Neural-network predictions for possibly hypothetical materials

At the ML-r2SCAN level, HfMnNi [Imma, no. 74] shows an electrical resistivity times electron MFP of 14.6 ×10⁻¹⁶ Ω m². At the ML-r2SCAN level, Ca3TiIn4 [P4/mmm] shows an electrical resistivity times electron MFP of 21.8 ×10⁻¹⁶ Ω m².